Compound & Method & Remark & Mass density [g/cm^3] \\
\hline
a-SiBPO$_x$ (Si:B:P = 46:40:14) & ML-r2SCAN+rVV10 & a learned potential made the glass & 2.12 \\
amorphous Al82Sr18 oxide & ML-r2SCAN+rVV10 & a learned potential made the glass & 3.34 \\
amorphous Mo49Al40P11 & ML-r2SCAN & a learned potential made the glass & 6.68 \\
a-TeAlO$_x$ (Te:Al = 61:39) & ML-r2SCAN+rVV10 & a learned potential made the glass & 4.75 \\
a-Si-Ta-O-N (cation ratio Si:Ta = 67:33, N/(N+O) = 0.25) & ML-r2SCAN+rVV10 & a learned potential made the glass & 4.58 \\
a-ZnSnZrO$_x$ (Zn:Sn:Zr = 49:36:15) & ML-r2SCAN+rVV10 & a learned potential made the glass & 6.05 \\
a-TiScO$_x$ (Ti:Sc = 71:29) & ML-r2SCAN+rVV10 & a learned potential made the glass & 3.92 \\
a-TiAlSiO$_x$ (Ti:Al:Si = 64:19:17) & ML-r2SCAN+rVV10 & a learned potential made the glass & 3.45 \\